Properties predicted by machine learning for materials that may not exist (not calculations)

Within ML-r²SCAN with HSE06 band edges, the Mg/GaN(000-1) contact (remark: this method failed a lab check) is found to have a φBn of 0.60 eV.
YIn on O-terminated diamond(110) was studied in ML-r²SCAN with HSE06 band edges (remark: this method failed a lab check), where its φBn equals 3.84 eV.
the Er5Si3/diamond(110) contact was studied in ML-r²SCAN with HSE06 band edges (remark: this method failed a lab check; 4f levels left out), where its φBn equals 4.21 eV.
Within ML-r²SCAN with HSE06 band edges, the WP2/Si(110) contact (remark: this method failed a lab check) is found to have a φBn of 0.43 eV.
the AuCu3/AlSb(110) contact was studied in ML-r²SCAN with HSE06 band edges (remark: this method failed a lab check), where its φBn equals 0.96 eV.
Within ML-r²SCAN with HSE06 band edges, the ErS/3C-SiC(100) contact (remark: this method failed a lab check; 4f levels left out) is found to have a φBn of 0.64 eV.
Ta5Sb4 on 6H-SiC(000-1) was studied in ML-r²SCAN with HSE06 band edges (remark: this method failed a lab check), where its φBn equals 1.25 eV.
the La3Sn7/Si(100) contact, with segregated P was studied in ML-r²SCAN with HSE06 band edges (remark: this method failed a lab check), where its φBn equals 0.25 eV.